Learned estimates of DFT results (not first-principles results):

We ran ML-r²SCAN on Sc6AgAu5 [Cmmm] and found that its plasma frequency is 4.7 eV.
When Mg7Zn8AlOF31 [Cmm2] is calculated with ML-r²SCAN+rVV10, the electron effective mass is 0.5 m_e.
We ran ML-r²SCAN on Si3H4 [P3] and found that its static dielectric constant is 5.7.
When 49.4BaO·17.6Al2O3·32.9SnO2 glass is calculated with ML-r²SCAN (remark: a learned potential made the glass), the static dielectric constant is 12.
We ran ML-r²SCAN on a neutral missing O atom (VO) in CaTi4O6 [P4/mmm] (O-rich) and found that its formation energy is 5.9 eV.
When LaMoSbO6 [P-31c] is calculated with ML-r²SCAN+U, the estimated band gap is 1.4 eV.
We ran ML-r²SCAN with HSE06 band edges on Cl on S's site in NaCdTiS3 [Pnma] (remark: further charges may be stable) and found that its transition level above valence band (+1/0) is 1.3 eV.
When Ti3Ga3Bi11As4S21 [P-1] is calculated with ML-r²SCAN, the electronic permittivity by r2SCAN is 11.
We ran ML-r²SCAN on amorphous Co34N54Fe6W6 (remark: a learned potential made the glass; the modulus is about 15% above a fully relaxed glass's) and found that its Young's modulus is 115 GPa.
We ran ML-r²SCAN+rVV10 on Te0.6Al0.29Ca0.11O0.698N0.698 glass (remark: a learned potential made the glass) and found that its Young's modulus is 61 GPa.
We ran ML-r²SCAN on Mn2Co2NiRhSn2 [P-4m2] and found that its formation energy is -0.3 eV/atom.
We ran ML-r²SCAN+rVV10 on a neutral missing Cl atom (VCl) in Sn6PdCl8 [R-3] (Cl-rich) and found that its formation energy is 2.7 eV.
When MgGe2 (1 2 1) [Immm] is calculated with ML-r²SCAN, the work function is 4.1 eV.
We ran ML-r²SCAN on Ca2InSiN4 (1 0 2) [P2_1] and found that its surface energy is 1.0 J/m2.
We ran an ML model of the study of adsorption in HSE06 (starting from r²SCAN's structures) on Ca3Os4Si4 (1 2 1) [Immm] and found that its adsorption energy of H by HSE06 is -1.0 eV.
We ran ML-r²SCAN on BiPO4 [I4_1/amd] and found that its formation energy is -2.1 eV/atom.
When Ta3NbSe2 [P4mm] is calculated with ML-HSE06, the estimated band gap is 0.0 eV.
When Nb6C5 on SiGe(110) is calculated with ML-r²SCAN with HSE06 band edges (remark: this method failed a lab check), the electron barrier is 0.6 eV.
We ran ML-r²SCAN with HSE06's shift on Nb48Mg43S9 glass (remark: a learned potential made the glass; this method failed a lab check) and found that its estimated Tauc gap is 2.5 eV.
We ran ML-r²SCAN+rVV10 on amorphous La52Pb30Mg18 oxide (remark: a learned potential made the glass) and found that its formation energy is -2.8 eV/atom.
We ran ML-r²SCAN+rVV10 on the cubic La2Hf2O7(110)/HfO2(110) [Pca2_1] interface (remark: this method failed a lab check) and found that its work of separation is 1.9 J/m².
We ran ML-HSE06 on a Mo-on-N antisite defect (MoN) in YMoN3 [P2_1/m] (remark: further charges may be stable) and found that its transition level above valence band (+1/0) is 2.0 eV.
We ran ML-r²SCAN on NbTa2Mo5 [I4/mmm] and found that its estimated band gap is 0.0 eV.
We ran ML-r²SCAN on LaGaTiO5 [C2/c] and found that its shear modulus is 61 GPa.